# Properties predicted by machine learning for real and hypothetical materials (not simulated directly)

formula	functional	remark	formation energy [eV/atom]
amorphous Ge39S30Si31	ML-r²SCAN+rVV10	a learned potential made the glass	-0.10
amorphous Ti42Ta17B16Si25	ML-r2SCAN	a learned potential made the glass	-0.42
amorphous C61H26Si13 (1.948 g/cm3)	ML-r²SCAN+rVV10	a learned potential made the glass	0.29
amorphous Zr45Nb32Ta23 oxide	ML-r²SCAN+rVV10	a learned potential made the glass	-3.23
amorphous Ge36Si25Se39	ML-r²SCAN+rVV10	a learned potential made the glass	-0.08
amorphous Hf76Si16Co8 oxide	ML-r²SCAN+rVV10	a learned potential made the glass	-3.49
amorphous Fe80Mo20 oxide	ML-r²SCAN+rVV10	a learned potential made the glass	-2.07
amorphous 59.3B2O3–17.7Y2O3–23SiO2 (mol%)	ML-r²SCAN+rVV10	a learned potential made the glass	-2.88
amorphous 40.7GeO2–19.8Al2O3–21.6PbO–18SiO2 (mol%)	ML-r²SCAN+rVV10	a learned potential made the glass	-2.37
amorphous 64.9ZrO2–26.4Nb2O5–4.7Ta2O5–4.1Al2O3 (mol%)	ML-r²SCAN+rVV10	a learned potential made the glass	-3.25
amorphous Si19Ge10Te71	ML-r²SCAN+rVV10	a learned potential made the glass	0.05
amorphous Hf82Ti11Ta7 oxide	ML-r²SCAN+rVV10	a learned potential made the glass	-3.64